Surrogate-model predictions

Substitutional Br on the Si site in the first coordination shell of Sn on the Si sublattice in zinc-blende SiGe [F-43m] (an ordered alloy) was studied in ML-predicted HSE06, where its neutral complex dissociation energy equals 0.13 eV. The Ag_In-K_i complex in ZB InP was studied in estimated HSE06, where its binding energy (Fermi level at the conduction band's bottom) equals 0.88 eV.